At the ML-r2SCAN+rVV10 level, ScBr in R-3m shows a predicted VBM–CBM gap of 0.00 eV.
According to ML-r2SCAN+rVV10, triclinic Cs6Sc4Nb3Ag3Se18 in P-1, No. 2 has a predicted VBM–CBM gap of 1.36 eV.